Estimated by a model fitted to DFT

Crystal  Theory  Remark  Work of separation W_sep [J m⁻²]
cubic LaRh₂(111) deposited on monoclinic CuNbO₃(021)  surrogate r²SCAN+rVV10  this method failed a lab check: work of separation  2.03
Fm-3m Co2FeSi(110) on Fd-3m MgAl2O4(110)  surrogate r²SCAN+rVV10  this method failed a lab check: work of separation  1.67
Pmmn Cu3Al(100) on Pmmn TaNi3(010)  surrogate r²SCAN+rVV10  -  3.98
P6322 Ni3N(10-11) on Pnma SnSe(100)  surrogate r²SCAN+rVV10  this method failed a lab check: work of separation  2.25
Fd-3m LaNi2(111) on Fddd Ag2SeO4(001)  surrogate r²SCAN+rVV10  this method failed a lab check: work of separation  3.19
bcc Nb(110) deposited on cubic LaPt₂(110)  surrogate r²SCAN+rVV10  -  3.61
SiC(110) [F4̄3m] deposited on tetragonal Cu₂HgSiTe₄(110)  surrogate r²SCAN+rVV10  -  1.13
Pm-3m ErMg(110) on R-3m KLaO2(10-14)  surrogate r²SCAN+rVV10  this method failed a lab check: work of separation  0.93
body-centered tetragonal In(001) deposited on tetragonal Hf₂Si(101)  surrogate r²SCAN+rVV10  -  2.3
Im-3m Li(100) on Fd-3m YIr2(100)  surrogate r²SCAN+rVV10  -  2.64
Pt(001) on Nb2O5(100) (B-type pentoxide structure)  surrogate r²SCAN+rVV10  this method failed a lab check: a work of adhesion's change between two substrates  1.24
hexagonal Be(0001) deposited on cubic Ge(100)  surrogate r²SCAN+rVV10  this method failed a lab check: work of separation  2.02
TiSi₂(001) [Cmcm] deposited on orthorhombic Ni₃B(001)  surrogate r²SCAN+rVV10  -  4.16
Cmcm LaRh(001) on R-3m Sb(0001)  surrogate r²SCAN+rVV10  -  1.66
hexagonal NdGa₂(101̄2) deposited on pyrite-type CuS₂(100)  surrogate r²SCAN+rVV10  -  2.85
B2 PrMg(110) deposited on monoclinic MoO₂(101̄)  surrogate r²SCAN+rVV10  -  3.01
hexagonal BaAg₅(0001) deposited on 413 MAX phase AlTi₄N₃(0001)  surrogate r²SCAN+rVV10  -  3.12
pyrochlore La₂Zr₂O₇(110) deposited on orthorhombic Sr₂PdO₃(001)  surrogate r²SCAN+rVV10  -  1.12
tetragonal MnPd(110) deposited on orthorhombic Ca₃AsN(100)  surrogate r²SCAN+rVV10  this method failed a lab check: work of separation  1.27
hexagonal TaB₂(101̄1) deposited on perovskite SrBiO₃(101̄)  surrogate r²SCAN+rVV10  this method failed a lab check: work of separation  2.78
I4/mcm Nb5Ge3(110) on I-43m Pd16S7(110)  surrogate r²SCAN+rVV10  -  3.97
cubic LuS(100) deposited on hexagonal Nb₅N₆(101̄0)  surrogate r²SCAN+rVV10  -  3.48
Im-3m Nb(110) on C2/m NbAs2(001)  surrogate r²SCAN+rVV10  -  3.99
cubic Rb₂Te(111) deposited on orthorhombic KCuO₂(110)  surrogate r²SCAN+rVV10  -  0.38